Approximate values from a learned model for possibly hypothetical materials

* CsTi2SnN3O13 in I-4: ML-HSE06 predicted electronic band gap 3.88 eV
* MoP on Si(001), with segregated Mg: ML-r2SCAN with HSE06 band edges (remark: this method failed a lab check) electron injection barrier 0.42 eV
* Os8Ga3AlHf6 in I-4m2: ML-PBEsol resistivity ρ at 300 K 15.9 μΩ-cm
* Sn2NaFr3O8 in P-3m1: ML-r2SCAN+U electron effective mass m* 0.79 mₑ
* film of Ti2AlC on AlP(001): ML-r2SCAN areal energy density of the interface 0.19 J/m²
* Sc8Cd15Ag8SrS32 in I-4: ML-r2SCANh predicted electronic band gap 2.65 eV
* BiIn2 in I4/mmm: ML-r2SCAN bulk modulus B 40.5 GPa
* TeTh2Sb in P42/mmc, (100) surface: ML-PBEsol specific surface energy 0.85 J/m²
* film of Ca on ZnO(0001): ML-r2SCAN with HSE06 band edges (remark: this method failed a lab check) electron injection barrier -0.03 eV
* Rh7Fe in P4/mmm, (111) facet: ML-RPBE work function φ 4.67 eV
* Sc2Ni15Cu2 in R-3m, (01-15) surface: ML-r2SCAN specific surface energy 2.17 J/m²
* a-Sb58Se23Te19: ML-r2SCAN+rVV10 (remark: a learned potential made the glass) modulus of elasticity 24.7 GPa
* ZrTi2O6 in P42/mnm, temperature: 300: ML-r2SCAN r2SCAN-BTE orientationally averaged lattice thermal conductivity at 300 K in the isotopically pure limit 3.4 W/(m·K)
* RuAcCa2O6 in Fm-3m: ML-r2SCAN and HSE06 ε(0) 30.9
* Ir3Rh2Os in Cmmm, (131) facet: ML-r2SCAN r²SCAN adsorption energy of O 0.08 eV
* ZrAsS in Immm: ML-r2SCAN rigidity modulus 71 GPa